# Estimates from a network trained on simulations for materials that may not exist

crystal	symmetry	system	theory	remark	result
Ca₅Ga₂Al₃Sn	#187	-	ML-DFT-r2SCAN	-	ρλ along the most favorable axis 29.5 ×10⁻¹⁶ Ω m²
trigonal HfTe₂(0001)/cubic SiGe(110) interface	-	-	ML-r2SCAN+rVV10	-	smallest cross-interface atomic separation 3.24 Å
Mn3Pd4Ga	I4/mmm	-	ML-DFT-r2SCAN	-	v_F,rms 5.15 ×10⁵ m/s
KNa₂Zn₂F₇	#139	-	ML-r2SCAN shifted to the HSE06 gap	-	birefringence at 589 nm 0.0018
CdCaNiO₃	#156	-	ML-HSE06, of the electrons alone, at long wavelengths	-	optical index n 2.06
Sr₂NaCuF₆	#139	-	ML-GW (G0W0@r2SCAN)	-	predicted E_g (direct) 4.78 eV
ordered ZnTe₀.₅Se₀.₅	#115	Co_{Zn} center, in the growth regime where the defect forms most readily	ML-r2SCAN+rVV10 with HSE06 band edges	further charges may be stable	formation energy E_f of the defect with charge +1 for a Fermi level at the top of the valence band 0.49 eV
Li2BeCdAs2	P-4m2	-	ML-r2SCAN with spin–orbit coupling	-	SOC-corrected r2SCAN band gap 1.19 eV
NaBaMoF₆	#149	-	ML-r2SCAN+U	-	dE_g/dP 38 meV/GPa
LaFeAl₅	#123	-	ML-DFT-r2SCAN	-	plasma frequency along the direction where it is lowest 2.20 eV
CaMg₃Pd	#65	-	ML-DFT-r2SCAN	-	mean interband ε″ (800–2500 nm) 35.4
amorphous Ta66Zn18Hf11Ba5 oxide	-	-	ML-r2SCAN+rVV10	a learned potential made the glass	average number of nearest neighbors per cation 5.73
AlSnO(BiO₃)	#62	-	ML-DFT-HSE06	-	mean atomic volume 14.1 A^3/atom
ScSbO₄	#30	Sb_{Sc} center	ML-r2SCAN with HSE06 band edges	further charges may be stable	(0/-) thermodynamic transition level below the conduction band edge 0.11 eV
La₃Mn₄Sm₄	#194	-	ML-DFT-r2SCAN	4f moments left out	volume magnetization μ_0M 0.002 T
NiTeS2	R-3m	-	ML-r2SCAN+rVV10	-	vibrational energy at 0 K 36.3 meV atom⁻¹